hexagonal SrAcIr4Ge4 (P-6) by ML-r²SCAN → shear modulus 59 GPa
rhombohedral YHf3N3 (R-3m) by ML-r²SCAN → shear modulus 125 GPa
tetragonal Al2Tl5 (I4/mmm) by ML-r2SCAN+rVV10 → shear modulus 9 GPa
Li17Al17As4Se8O20 (P-42m) by ML-r²SCAN → shear modulus 42 GPa
rhombohedral Sc4Co2Pd (R-3m) by ML-r²SCAN → shear modulus 41 GPa
hexagonal TbMn6Sn6 (P6/mmm) by ML-r²SCAN → shear modulus 49 GPa
orthorhombic Sc3Ni3Zn (Cmcm) by ML-r²SCAN → shear modulus 34 GPa
cubic Ti3Cr3S (Fd-3m) by ML-GGA-PBEsol → shear modulus 88 GPa
tetragonal NaNb4In (P4/nmm) by ML-r²SCAN → shear modulus 23 GPa
orthorhombic La2HfB3 (Pmm2) by ML-r²SCAN → shear modulus 49 GPa
tetragonal Th2Cu3Te2Pt4 (P4/nmm) by ML-r2SCAN+rVV10 → shear modulus 29 GPa
tetragonal Ta3Se2 (I4/mmm) by ML-r²SCAN → shear modulus 41 GPa
trigonal Sn(PF6)F (P3_2) by ML-r2SCAN+rVV10 → shear modulus 10 GPa
Cd2Sn2SbN3 (P2221) by ML-r²SCAN → shear modulus 34 GPa
tetragonal Li2CdSiSe4 (P-42m) by ML-r2SCAN+rVV10 → shear modulus 15 GPa
hexagonal Zr7Nb2Co2Sn4 (P-6m2) by ML-r²SCAN → shear modulus 59 GPa